Estimated by a model fitted to DFT

estimated r²SCAN+rVV10 run on Im-3m W(110) on I-42d CaGeN2(101) (remark: this method failed a lab check: work of separation) finished: ideal work of separation (W_sep) = 2.3 J/m²